Machine-learning estimates, not calculations

| Formula | Symmetry | System | Method | Result |
|---|---|---|---|---|
| monoclinic HfO2 | P21/c | Cd substituting for Hf immediately neighbouring a single Fe atom replacing Hf | ML-predicted HSE06 | energy gain upon Cd_Hf(-1) + Fe_Hf(0) → Cd_Hf–Fe_Hf(-1) 0.62 eV |
| 3C-SiC | - | single F interstitial directly beside Cl at a site normally held by C | ML-HSE06 | binding energy (positive if they attract) (Cl_C(+1) + F_i(-1) → Cl_C–F_i(0)) 1.3 eV |